ML estimates for known or invented materials (not calculations):

crystal, theory, remark, result
In0.75Al0.25As/Al0.625Ga0.375As0.75Sb0.25 on GaAs(001), ML-HSE06 + SOC, this method failed a lab check, valence band offset of In0.75Al0.25As with respect to Al0.625Ga0.375As0.75Sb0.25 0.0 eV
"Pnma Cs2S(101) on P-4m2 InGaAs2(100) [zincblende (110)], fit 4", ML-r2SCAN+rVV10 with HSE06 band edges, -, valence band offset of Cs2S with respect to InGaAs2 -0.6 eV